Learned estimates of DFT results for known or invented materials (not simulated directly)

[ML-DFT (r2SCAN)] Al2Te3Pd5O2 in P4/nmm, (102) surface: electron work function = 4.79 eV
[ML-DFT (r2SCAN)] MnCo2Ge in Cmcm, (130) slab: electron work function = 4.41 eV